Ga3InDyNa3O12 (P-62c) was studied in ML-DFT (r2SCAN), where its 33 component of the elastic stiffness tensor in Voigt notation equals 177 GPa. Within ML-DFT (r2SCAN), Zn2Ni2Ca3P4 (P-3m1) is found to have a 33 component of the elastic stiffness tensor in Voigt notation of 136 GPa. Within ML-DFT (r2SCAN), Fe2ThP2 (P4/nmm) is found to have a 33 component of the elastic stiffness tensor in Voigt notation of 224 GPa. Al2GaAuLa (Imm2) was studied in ML-DFT (r2SCAN), where its 33 component of the elastic stiffness tensor in Voigt notation equals 145 GPa.